Rough figures, taken from calculations and perturbed at random.

With the approximate r2SCAN+rVV10 functional, the W_sep for YF3(010) (Pnma)/PbF4(001) (I4/mmm) works out to about 0.37 J m-2.
Based on approximate hybrid DFT (HSE06), the interfacial segregation energy relative to bulk AlAs for a substitutional Be impurity (Al or Ga site) at the AlAs/GaAs(001) interface (1.56 x 10^14 cm^-2) is estimated at -0.3 eV.
We consider Hg0.3125Cd0.0625Mg0.625S/CdSe on a (001) InP substrate, for which the approximate HSE06 + SOC valence band offset (Hg0.3125Cd0.0625Mg0.625S relative to CdSe) is about -0.74 eV.
Question: For a substitutional N impurity (As or P site) at the In0.5Ga0.5As/InP(001) interface (0.72 x 10^14 cm^-2), what is the interfacial segregation energy relative to bulk In0.5Ga0.5As in approximate DFT (r2SCAN)? Answer: -0.07 eV.
The entry for Sn_i migration in ordered crystalline GaInO4Zn (q = +2) (remark: r2SCAN's barrier changed by -0.48 eV from the smaller supercell to the larger, so it may not be converged in the cell's size; In r2SCAN a form with the displaced host atom further from the guest, or the host further rearranged, lies up to 0.3 eV below the lowest compact form) records the approximate DFT (r2SCAN) upper limit of the migration energy for three-dimensional diffusion as 2.3 eV.
The value we adopt for the approximate DFT (r2SCAN) segregation energy at the most favorable site of Ni solute in Ta at 700 K is -1.38 eV.
Approximate hybrid DFT (HSE06) solute segregation energy ΔE_seg referenced to a bulk-like site in Si for Te substituting for Si at the interface between GaP and the Si(001) substrate (1.69 x 10^14 cm^-2): -0.26 eV.
Entry for the ScS(100) (Fm-3m)/MgGeAs2(001) (I-42d) interface (remark: this method failed a lab check: a barrier's change between two metals on one substrate): approximate r2SCAN+rVV10 with HSE06 band edges φ_Bn = about 1.1 eV.
Modelling C in place of Sb at the interface of InAs on GaSb(001) (1.33×10¹⁴ per cm²) with approximate hybrid DFT (HSE06), one finds that the interfacial segregation energy relative to bulk GaSb is -0.1 eV.
Estimated W_sep for HfN(100) (Fm-3m)/TaN(100) (Fm-3m) (approximate r2SCAN+rVV10): 3.66 J m-2.
The entry for N at an interstitial site neighboring P incorporated on the Si sublattice in 4H-CSi (remark: N_i can rearrange into a lower defect) records the approximate hybrid DFT (HSE06) pair binding energy for neutral defects (energy cost of separating the pair) as 2.66 eV.
At the approximate r2SCAN with HSE06 band edges level, the φ_Bp for GdB6 on InAs(110) (remark: this method failed its lab check; 4f levels left out) is 0.4 eV.
The approximate DFT (r2SCAN) prediction for the (-/2-) charge transition level above the VBM of Ti incorporated on the W sublattice in tungstenite (S2W) (P63/mmc) is about 0.2 eV.
For O solute in Al at 850 K, the approximate DFT (r2SCAN) segregation energy at the most favorable site is about -0.2 eV.
